Estimated by a model fitted to DFT

## monoclinic HfO2, complex of a Ca atom occupying a Hf site and Fe on the Hf site
estimated HSE06 results
binding energy for all-neutral constituents: 0.72 eV

## InGaZnO4 (space group P2/m), Si_In-Sn_In complex, an ordered alloy
surrogate HSE06 results
binding energy (positive if they attract) (Si_In(+1) + Sn_In(+1) → Si_In–Sn_In(+2)): -0.28 eV